| compound | symmetry | method | low-frequency dielectric constant |
|---|---|---|---|
| Ni₂Na₈KP₄S₁₇ | P6₃mc, No. 186 | ML-r2SCAN | 8.2 |
| CuZn2AlTe4 | I-4 | ML-r2SCAN | 10.4 |
| LaTlK₂F₈ | P2/m, No. 10 | ML-r2SCAN0 | 8.2 |
| Pt₂BeS₃ | I-4m2, No. 119 | ML-HSEsol | 9.7 |
| Dy₂Na₂B₂TeO₁₀ | P2₁/c, No. 14 | ML-r2SCAN | 9.6 |
| Na2ZnSiSe4 | I-42m | ML-r2SCAN and r2SCAN+rVV10 | 11.5 |
| gugiaite (BeCa₂Si₂O₇) | - | ML-r2SCAN and r2SCAN+rVV10 | 8.8 |
| LaAcCa₂S₄F₂ | P4/nmm, No. 129 | ML-r2SCAN and r2SCAN+rVV10 | 15.9 |
| CeK₃P₂S₈ | P2₁/c, No. 14 | ML-r2SCAN and r2SCAN+rVV10 | 8.7 |
| InNbMoO7 | P-1 | ML-r2SCAN and r2SCAN+rVV10 | 17.3 |
| CrGaSbO₆ | P4₂nm, No. 102 | ML-r2SCAN and HSE06 | 20.3 |
| Sr3V2S7 | P-43m | ML-r2SCAN+rVV10 and PBEsol+U | 15.7 |
| Pr3Si2O8Cl | C2/c | ML-r2SCAN | 14.9 |
| HgTlCsS₂ | P2/c, No. 13 | ML-r2SCAN+rVV10 | 14.4 |
| AlInBaTe₄ | P4/nbm, No. 125 | ML-r2SCAN and r2SCAN+rVV10 | 10.3 |
| ReMg₂O₄ | Imma, No. 74 | ML-r2SCAN+U | 9.7 |
| SmAsO4 | I41/amd | ML-HSE06 | 9.3 |
| MoRb₂O₂Cl₄ | Pc, No. 7 | ML-r2SCAN+rVV10 and HSE06 | 5.71 |
| Ti₂BiKO₆ | Amm2, No. 38 | ML-r2SCAN | 24.8 |
| HAlMoAs2S | C2221 | ML-r2SCANh | 13.1 |
| HfZnN₂ | P3m1, No. 156 | ML-r2SCAN | 35.4 |
| Cd2NiP2O8 | C2/c | ML-r2SCAN+U and HSE06 | 9.6 |
| FeVYDyO₆ | P2₁/c, No. 14 | ML-r2SCAN+U and HSE06 | 23.9 |
| Dy₂BaO₄ | Pnma, No. 62 | ML-PBE0 | 18.3 |